A Va_Se center in HgTm₂Se₄ (space group Fddd, orthorhombic) was studied in ML-DD-RSH-CAM (remark: further charges may be stable; 4f levels left out), where its (0/1−) CTL above the VBM equals 2.07 eV.
A N_O center in AgV₃O₈ (space group C2/m, monoclinic) was studied in ML-DD-RSH-CAM (remark: further charges may be stable), where its (0/1−) CTL above the VBM equals 1.46 eV.
A Li_Mg center in MgSiO₃ (space group C2/c, monoclinic) was studied in ML-DD-RSH-CAM (remark: further charges may be stable), where its (0/1−) CTL above the VBM equals 2.74 eV.
Within ML-r2SCAN, an O_F center in MgF₂ (space group Fm-3m, cubic) (remark: further charges may be stable) is found to have a (0/1−) CTL above the VBM of 4.50 eV.
Within ML-DD-RSH-CAM, a Geᵢ center in CaGeN₂ (space group Pbca, orthorhombic) (remark: further charges may be stable) is found to have a (0/1−) CTL above the VBM of 3.18 eV.
Within ML-r²SCAN+rVV10 with HSE06 band edges, a Mg_Ga center in Cs₂Li₂CuGaS₄ (space group Ibam, orthorhombic) (remark: further charges may be stable) is found to have a (0/1−) CTL above the VBM of 0.81 eV.
Within ML-DD-RSH-CAM, a Sc_Mg center in MgAl₂C₂ (space group P-3m1, trigonal) (remark: further charges may be stable) is found to have a (0/1−) CTL above the VBM of 2.54 eV.
A Zn_Ge center in Zn₂Ge₃O₈ (space group C2/m, monoclinic) was studied in ML-HSE06 (remark: further charges may be stable), where its (0/1−) CTL above the VBM equals 0.93 eV.
Ga vacancy in Sr6CaHf(GaO3)6 (space group R-3) was studied in ML-HSE06 (remark: further charges may be stable), where its (0/1−) CTL above the VBM equals 1.98 eV.
Within ML-r²SCAN with HSE06 band edges, a H_S center in Ir₂S₃ (space group Pbcn, orthorhombic) (remark: further charges may be stable) is found to have a (0/1−) CTL above the VBM of 0.91 eV.
Within ML-r²SCAN with HSE06 band edges, a N_S center in Cu₂ZnSiS₄ (space group Pmn2₁, orthorhombic) (remark: further charges may be stable) is found to have a (0/1−) CTL above the VBM of 0.68 eV.
Within ML-r²SCAN with HSE06 band edges, a Hfᵢ center in SrHf₄O₉ (space group P321, trigonal) (remark: further charges may be stable) is found to have a (0/1−) CTL above the VBM of 5.16 eV.
A N_S center in K₂ZnSb(SH)S₃ (space group P-1, triclinic) was studied in ML-DD-RSH-CAM (remark: further charges may be stable), where its (0/1−) CTL above the VBM equals 2.11 eV.
A C_P center in α-CdP₂ was studied in ML-DD-RSH-CAM (remark: further charges may be stable), where its (0/1−) CTL above the VBM equals 0.61 eV.
A Va_Mg center in MgHgBe₂Se₄ (space group Fmmm, orthorhombic) was studied in ML-r²SCAN+rVV10 with HSE06 band edges (remark: further charges may be stable), where its (0/1−) CTL above the VBM equals 0.77 eV.
Within ML-r²SCAN+rVV10 with HSE06 band edges, a Se_W center in WSeS (space group P-6m2, hexagonal) (remark: further charges may be stable) is found to have a (0/1−) CTL above the VBM of 0.99 eV.
Within ML-r²SCAN+rVV10 with HSE06 band edges, Mg on In's site in AgInGeSe4 (space group I-4) (remark: further charges may be stable) is found to have a (0/1−) CTL above the VBM of 0.15 eV.
Within ML-r²SCAN with HSE06 band edges, a Br_S center in Sc₂SeS₂ (space group Immm, orthorhombic) (remark: further charges may be stable) is found to have a (0/1−) CTL above the VBM of 2.34 eV.
Within ML-r²SCAN with HSE06 band edges, a Li_Mg center in SrMgSbF (space group P4/nmm, tetragonal) (remark: further charges may be stable) is found to have a (0/1−) CTL above the VBM of 0.03 eV.
A Fe_Zn center in LaZnPS (space group P4/nmm, tetragonal) was studied in ML-r²SCAN with HSE06 band edges (remark: further charges may be stable), where its (0/1−) CTL above the VBM equals 0.87 eV.
A Cu_Mg center in Mg₂SnSiP₄ (space group I-4, tetragonal) was studied in ML-r²SCAN with HSE06 band edges (remark: further charges may be stable), where its (0/1−) CTL above the VBM equals 0.70 eV.
Within ML-DD-RSH-CAM, Te vacancy in SrB2Te4 (space group P21/c) (remark: further charges may be stable) is found to have a (0/1−) CTL above the VBM of 1.25 eV.
Within ML-r²SCAN with HSE06 band edges, a S_O center in CuAlO₂ (space group R-3m, rhombohedral) (remark: further charges may be stable) is found to have a (0/1−) CTL above the VBM of 3.67 eV.
A Cl_P center in Mg₅P₈ (space group C2/m, monoclinic) was studied in ML-DD-RSH-CAM (remark: further charges may be stable), where its (0/1−) CTL above the VBM equals 1.93 eV.